## Rb3Y3PuS8 [R-3m, #166]
ML-DFT (r2SCAN) results
mean electron effective mass: 8.6 m_e

## (0 1 0)-oriented Ga2Ag2Te2SeS surface [P1, #1]
ML-r2SCAN+rVV10 results
ionization energy: 5.67 eV